{"formula": "amorphous antimony-phosphorus-selenium (17 at.% Sb, 41 at.% P and 42 at.% Se)", "xc": "ML-r2SCAN with HSE06's shift", "remark": "a learned potential made the glass; this method failed a lab check", "estimated E_Tauc [eV]": 1.20}
{"formula": "amorphous silicon-antimony-tellurium-sulfur (7 at.% Si, 59 at.% Sb, 19 at.% Te and 15 at.% S)", "xc": "ML-r2SCAN with HSE06's shift", "remark": "a learned potential made the glass; this method failed a lab check", "estimated E_Tauc [eV]": 0.41}
{"formula": "amorphous Si83Sr9Y8 oxide", "xc": "ML-r2SCAN with HSE06's shift", "remark": "a learned potential made the glass; this method failed a lab check", "estimated E_Tauc [eV]": 6.75}
{"formula": "a-Hf₃₁.₇Zr₄.₃Si₂.₇O₂₉.₄N₃₁.₉", "xc": "ML-r2SCAN with HSE06's shift", "remark": "a learned potential made the glass; this method failed a lab check", "estimated E_Tauc [eV]": 3.21}
{"formula": "amorphous Ge64Sr31Al5 oxide", "xc": "ML-r2SCAN with HSE06's shift", "remark": "a learned potential made the glass; this method failed a lab check", "estimated E_Tauc [eV]": 4.45}
{"formula": "a-Hf₁₉.₄P₁₃.₅O₅₆.₄N₁₀.₇", "xc": "ML-r2SCAN with HSE06's shift", "remark": "a learned potential made the glass; this method failed a lab check", "estimated E_Tauc [eV]": 4.75}
{"formula": "a-Al₂₃.₆Hf₉.₇Si₈.₈O₂₉N₂₉", "xc": "ML-r2SCAN with HSE06's shift", "remark": "a learned potential made the glass; this method failed a lab check", "estimated E_Tauc [eV]": 4.12}
{"formula": "a-Ta-Mg-Bi-O (cation ratio Ta:Mg:Bi = 54:24:22)", "xc": "ML-r2SCAN with HSE06's shift", "remark": "a learned potential made the glass; this method failed a lab check", "estimated E_Tauc [eV]": 4.34}
{"formula": "a-Ge-Nb-Ti-La-O (cation ratio Ge:Nb:Ti:La = 32:29:27:12)", "xc": "ML-r2SCAN with HSE06's shift", "remark": "a learned potential made the glass; this method failed a lab check", "estimated E_Tauc [eV]": 4.37}
{"formula": "a-La-Zr-Si-O (cation ratio La:Zr:Si = 46:31:23)", "xc": "ML-r2SCAN with HSE06's shift", "remark": "a learned potential made the glass; this method failed a lab check", "estimated E_Tauc [eV]": 5.49}
{"formula": "a-Si-Ta-Al-O (cation ratio Si:Ta:Al = 49:33:18)", "xc": "ML-r2SCAN with HSE06's shift", "remark": "a learned potential made the glass; this method failed a lab check", "estimated E_Tauc [eV]": 5.12}
{"formula": "amorphous La38Al39Te23", "xc": "ML-r2SCAN with HSE06's shift", "remark": "a learned potential made the glass; this method failed a lab check", "estimated E_Tauc [eV]": 2.13}
{"formula": "a-Si₂₇Ti₆.₇Y₃.₃O₄₄.₁N₁₈.₉", "xc": "ML-r2SCAN with HSE06's shift", "remark": "a learned potential made the glass; this method failed a lab check", "estimated E_Tauc [eV]": 3.71}
{"formula": "a-Ta-Ti-O (cation ratio Ta:Ti = 68:32)", "xc": "ML-r2SCAN with HSE06's shift", "remark": "a learned potential made the glass; this method failed a lab check", "estimated E_Tauc [eV]": 4.34}
{"formula": "amorphous calcium-tellurium (12 at.% Ca and 88 at.% Te)", "xc": "ML-r2SCAN with HSE06's shift", "remark": "a learned potential made the glass; this method failed a lab check", "estimated E_Tauc [eV]": 0.67}
{"formula": "amorphous Ge5Si8S87", "xc": "ML-r2SCAN with HSE06's shift", "remark": "a learned potential made the glass; this method failed a lab check", "estimated E_Tauc [eV]": 2.47}
{"formula": "amorphous La38Y34Zr28 oxide", "xc": "ML-r2SCAN with HSE06's shift", "remark": "a learned potential made the glass; this method failed a lab check", "estimated E_Tauc [eV]": 5.21}
{"formula": "amorphous Te52Co48 oxide", "xc": "ML-r2SCAN with HSE06's shift", "remark": "a learned potential made the glass; this method failed a lab check", "estimated E_Tauc [eV]": 3.55}
{"formula": "a-La₃₈.₄B₅.₂O₃₈.₃N₁₈", "xc": "ML-r2SCAN with HSE06's shift", "remark": "a learned potential made the glass; this method failed a lab check", "estimated E_Tauc [eV]": 3.02}
{"formula": "amorphous scandium-indium-sulfur (35 at.% Sc, 7 at.% In and 58 at.% S)", "xc": "ML-r2SCAN with HSE06's shift", "remark": "a learned potential made the glass; this method failed a lab check", "estimated E_Tauc [eV]": 2.86}
{"formula": "a-Nb-Zr-O (cation ratio Nb:Zr = 53:47)", "xc": "ML-r2SCAN with HSE06's shift", "remark": "a learned potential made the glass; this method failed a lab check", "estimated E_Tauc [eV]": 4.29}
{"formula": "amorphous In67Nb33 oxide", "xc": "ML-r2SCAN with HSE06's shift", "remark": "a learned potential made the glass; this method failed a lab check", "estimated E_Tauc [eV]": 3.55}
{"formula": "a-La₃₇.₇Y₅.₁O₄₂.₉N₁₄.₃", "xc": "ML-r2SCAN with HSE06's shift", "remark": "a learned potential made the glass; this method failed a lab check", "estimated E_Tauc [eV]": 2.93}
{"formula": "amorphous silver-germanium-antimony-selenium (7 at.% Ag, 7 at.% Ge, 40 at.% Sb and 46 at.% Se)", "xc": "ML-r2SCAN with HSE06's shift", "remark": "a learned potential made the glass; this method failed a lab check", "estimated E_Tauc [eV]": 0.76}